# Estimates from a network trained on simulations (not simulated directly)

Within ML-r2SCAN meta-GGA, MgTiFeMo2Rh3B2 (P2/m) is found to have a bulk modulus K of 212 GPa.